# Machine-learning estimates for possibly hypothetical materials

| Formula | Space group | Theory | Transverse elastic wave velocity v_t [km s⁻¹] |
|---|---|---|---|
| monoclinic K3PdF7 | Cm | ML-r2SCAN | 2.0 |